We used a machine-learned model to estimate what the named method would give for every value below; these are not calculations or measurements. Some random noise has been added.

Surrogate r2SCAN puts the segregation energy (minimum dopant energy over interface sites minus its energy within the semiconductor) for an interface between Na and Ge(110) containing a single Mg atom replacing Ge (remark: an idealized interface) at -0.90 eV.
For the best-site segregation energy for the Bi-on-Si substitution at the junction of PdSi and SiGe(110) (remark: an idealized interface), the surrogate r2SCAN value is about -1.5 eV.
For a single N atom replacing Si at an interface site in the Ti2Pd3/Si(001) stack (remark: an idealized interface), the surrogate r2SCAN interfacial segregation energy (energy at the preferred interface site, taking the semiconductor interior as zero) is -2.50 eV.
Note on the O_i defect at the buried interface of TaB2-covered SiGe(110) (remark: an idealized interface): bulk-to-interface transfer energy (dopant energy at the best interface site minus that in the semiconductor) with surrogate r2SCAN is about -1.1 eV.
For reference, the surrogate r2SCAN dopant segregation energy for CoSi on SiGe(110) with Zn occupying one Si site at the interface (remark: an idealized interface) is -0.9 eV.
The surrogate r2SCAN prediction for the segregation energy (negative when the best interface site is more stable than a site inside the semiconductor) of substitutional Ge placed at the Y (hcp)-on-Si(110) interface (remark: an idealized interface) is about -0.23 eV.
For Se substituting for Si where ScNi2Ga meets Si(110) (remark: an idealized interface), the interface segregation energy at the surrogate r2SCAN level of theory is about -1.9 eV.
According to surrogate r2SCAN, the bulk-to-interface transfer energy (dopant energy at the best interface site minus that in the semiconductor) for Ti at an interstitial site at the SiGe(001) face beneath a layer of PdTe (remark: an idealized interface) equals -2.3 eV.
For a system consisting of Al at a site normally held by Ge at the plane of contact between Li and Ge(110) (remark: an idealized interface), the surrogate r2SCAN segregation energy per atom (most stable interface position minus a position inside the semiconductor) is -1.1 eV.
Note that the surrogate r2SCAN interfacial segregation energy (energy at the preferred interface site, taking the semiconductor interior as zero) for one Ga atom in place of a host Si atom placed at the YZn3 (relaxed from COD 2106397)-on-Si(110) interface (remark: an idealized interface) is -0.6 eV.
The surrogate r2SCAN dopant segregation energy for the Yb/Si(110) heterointerface hosting a substitutional Ge atom (remark: an idealized interface) is -0.14 eV.
Entry for the Nb interstitial at the interface of Si(001) with an overlayer of Ni3Ge (remark: an idealized interface): surrogate r2SCAN segregation energy = about -2.0 eV.
The surrogate r2SCAN number for the segregation energy per dopant atom of interstitial Li where amorphous Si0.7Ge0.3O2 meets Si(001) (remark: an idealized interface; a learned potential made the glass) is about -2.6 eV.
If surrogate r2SCAN is used for the CoSi/Si(111) interface with the Li_i defect (remark: an idealized interface), the resulting interface segregation energy (lowest-energy interface site minus semiconductor bulk site) is -1.03 eV.
The predicted dopant segregation energy (best interface site relative to the semiconductor interior, negative if the interface is preferred) for C at an interstitial site at an interface site in the HfNi2Si2/Si(001) stack (remark: an idealized interface), using surrogate r2SCAN, is about -2.52 eV.
In this work, the interfacial dopant segregation energy for an interstitial Cr atom at the SiGe(110) face beneath a layer of Yb (remark: an idealized interface) at the surrogate r2SCAN level is -1.5 eV.
Surrogate r2SCAN puts the interfacial segregation energy for YSn3 on SiGe(001) with interstitial Ti at the interface (remark: an idealized interface) at -1.36 eV.
